orthorhombic Zr₆AgIr₃Pd₂ (Cmm2) by ML-r²SCAN => interband contribution to ε2 at 1 eV 42.2
monoclinic ScNi₆Se₈ (Pm) by ML-r2SCAN+rVV10 => magnetic energy difference ΔE = E_other − EFM (lowest-energy other order) -21 meV per magnetic atom
cubic KHgF₃ (Pm3̄m) by ML-HSE06 => estimated lowest direct bandgap 4.27 eV
orthorhombic Cu₂ZnGeTe₂S₂ (Pmn2₁) by ML-r²SCAN => energy spacing of the two uppermost valence bands 0.034 eV
Sc2MoNi9 (P4/mmm) by ML-r²SCAN => maximum ρλ over the transport axes 51 ×10⁻¹⁶ Ω m²
Ge₀.₅₇Si₀.₂₂Hf₀.₁₇In₀.₀₄Ox glass by ML-r2SCAN with HSE06's shift (remark: a learned potential made the glass; this method failed a lab check) => optical constant n at 633 nm 1.695
monoclinic Ca₃IrO₆ (C2/m) by ML-r²SCAN => net magnetic moment μ 0.000 Bohr magnetons per atom
tetragonal CsLi₂PSe₄ (I4̄2m) by ML-r2SCAN+rVV10 => cohesive energy with SOC 3.20 eV/atom
monoclinic Al₅SiP (C2) by ML-r²SCAN => figure of merit ρλ along the optimal transport axis 12.2 ×10⁻¹⁶ Ω m²
trigonal RbLiReF₆ (P3̄1c) by ML-r²SCAN => spacing between the uppermost valence band and the next one of like spin 0.000 eV
P6₃/mmc Li₃P(0001)/F4̄3m SiGe(110) heterojunction by ML-r2SCAN+rVV10 with HSE06 band edges => band offset CBM(Li₃P) − CBM(SiGe) -0.32 eV
Fm3̄m PbS(100)/P6₃/mmc Sc₂O₂S(0001) heterojunction by ML-r2SCAN+rVV10 with HSE06 band edges => band offset CBM(PbS) − CBM(Sc₂O₂S) -1.56 eV